Estimates from a network trained on simulations

At the ML-r²SCAN level, GaAg₅Y₂ (Pbam, orthorhombic) shows an interconnect figure of merit ρλ of 18.0 ×10⁻¹⁶ Ω m².
At the ML-r²SCAN level, CsTa₂Si (P4₂/mmc, tetragonal) shows an interconnect figure of merit ρλ of 25.4 ×10⁻¹⁶ Ω m².
According to ML-r²SCAN, InAl₂Pd₆ (C2/m, monoclinic) has an interconnect figure of merit ρλ of 11.7 ×10⁻¹⁶ Ω m².
At the ML-r²SCAN level, Al₉Ba₅ (P2/m, monoclinic) shows an interconnect figure of merit ρλ of 43.0 ×10⁻¹⁶ Ω m².
According to ML-r²SCAN, InNi₃Co₂ (P4mm, tetragonal) has an interconnect figure of merit ρλ of 9.2 ×10⁻¹⁶ Ω m².
According to ML-r²SCAN, Mn4Zn3Te4Au13 (Amm2) has an interconnect figure of merit ρλ of 32.3 ×10⁻¹⁶ Ω m².
At the ML-r²SCAN level, Mg3Ni7B2 (R-3m) shows an interconnect figure of merit ρλ of 18.6 ×10⁻¹⁶ Ω m².
At the ML-r²SCAN level, Sn₂PdSc₆ (P1̄, triclinic) shows an interconnect figure of merit ρλ of 34.0 ×10⁻¹⁶ Ω m².
At the ML-r²SCAN level, Al₃Ta₃Ge₂ (Pmm2, orthorhombic) shows an interconnect figure of merit ρλ of 26.7 ×10⁻¹⁶ Ω m².
According to ML-r²SCAN, Al₂PdIrSr (P4/nmm, tetragonal) has an interconnect figure of merit ρλ of 15.0 ×10⁻¹⁶ Ω m².
At the ML-r²SCAN level, RhMgSr (P6̄2m, hexagonal) shows an interconnect figure of merit ρλ of 23.8 ×10⁻¹⁶ Ω m².
At the ML-r²SCAN level, Sc₆Sm₂O (I4/mmm, tetragonal) shows an interconnect figure of merit ρλ of 27.5 ×10⁻¹⁶ Ω m².
At the ML-r²SCAN level, Pt₆Al₃YCa₃ (P2₁/m, monoclinic) shows an interconnect figure of merit ρλ of 21.6 ×10⁻¹⁶ Ω m².
At the ML-r²SCAN level, Ti₂AuTa₄ (Immm, orthorhombic) shows an interconnect figure of merit ρλ of 12.8 ×10⁻¹⁶ Ω m².
According to ML-r²SCAN+rVV10, Bi₂Mg₂Ba (I4/mmm, tetragonal) has an interconnect figure of merit ρλ of 201 ×10⁻¹⁶ Ω m².
According to ML-r²SCAN, ZnPd₇Sb₂ (I4/mmm, tetragonal) has an interconnect figure of merit ρλ of 14.7 ×10⁻¹⁶ Ω m².